Surrogate-model predictions

Crystal	Theory	W$_{sep}$ [J/m2]
bcc tungsten(111) deposited on orthorhombic Ag$_3$Sn(001)	ML-r²SCAN+rVV10	3.12
tetragonal barium orthoplumbate (001) deposited on tetragonal magnesium fluoride (100)	ML-r²SCAN+rVV10	0.57